At the ML-DFT (r2SCAN) level, amorphous Fe0.75P0.09B0.08Zr0.08 (remark: a learned potential made the glass) shows a formation energy E_f of -0.07 eV/atom.

At the ML-r2SCAN+rVV10 level, amorphous aluminum silicon yttrium oxynitride (Al0.78Si0.13Y0.09O0.799N0.511) (remark: a learned potential made the glass) shows a formation energy E_f of -2.46 eV/atom.

According to ML-DFT (r2SCAN), amorphous Zr0.55Nb0.35P0.06Si0.04 (remark: a learned potential made the glass) has a formation energy E_f of -0.12 eV/atom.

According to ML-r2SCAN+rVV10, amorphous Mg70Ga30 oxide (remark: a learned potential made the glass) has a formation energy E_f of -2.56 eV/atom.

According to ML-r2SCAN+rVV10, amorphous Te0.8Ge0.11Se0.09 (remark: a learned potential made the glass) has a formation energy E_f of 0.08 eV/atom.

At the ML-r2SCAN+rVV10 level, amorphous Hf0.7Al0.17La0.13Ox (remark: a learned potential made the glass) shows a formation energy E_f of -3.68 eV/atom.

At the ML-r2SCAN+rVV10 level, amorphous Al50Ti41La9 oxide (remark: a learned potential made the glass) shows a formation energy E_f of -3.32 eV/atom.

According to ML-r2SCAN+rVV10, amorphous La0.56Ta0.32Te0.07Zr0.05Ox (remark: a learned potential made the glass) has a formation energy E_f of -3.39 eV/atom.

At the ML-r2SCAN+rVV10 level, amorphous Si0.77Mg0.13Zr0.1Ox (remark: a learned potential made the glass) shows a formation energy E_f of -3.02 eV/atom.

According to ML-DFT (r2SCAN), amorphous Co24B29Nb17Fe30 (remark: a learned potential made the glass) has a formation energy E_f of -0.08 eV/atom.

According to ML-r2SCAN+rVV10, amorphous LaYOx (La:Y = 62:38) (remark: a learned potential made the glass) has a formation energy E_f of -3.71 eV/atom.

According to ML-r2SCAN+rVV10, amorphous Mg0.91Al0.09Ox (remark: a learned potential made the glass) has a formation energy E_f of -2.86 eV/atom.